Approximate values: calculated results with some random noise added.

Estimated electron barrier height for YC$_2$ in contact with SiGe(001) (remark: this method failed its lab check) (approximate r2SCAN with HSE06 band edges): 0.06 eV.
For the electron barrier height for NbB in contact with GaN(10$\bar{1}$0) (remark: this method failed its lab check), the approximate r2SCAN with HSE06 band edges value is 0.9 eV.
In the case of a Nb$_5$Si$_3$(100)/In$_2$O$_3$(100) Schottky contact (remark: this method failed a lab check: a barrier's change between two metals on one substrate), the electron barrier height from approximate r2SCAN+rVV10 with HSE06 band edges is about -0.1 eV.
With the approximate r2SCAN+rVV10 with HSE06 band edges functional, the electron barrier height for ML BiOBr/Co(0001) (remark: this method failed a lab check: a barrier's change between two contacts, against spectra) works out to about -0.77 eV.
